Surrogate-model predictions

Fm-3m Cu(111) on I4/mcm Zr2Ni(211) by ML-r2SCAN+rVV10 => work of separation 3.46 J/m²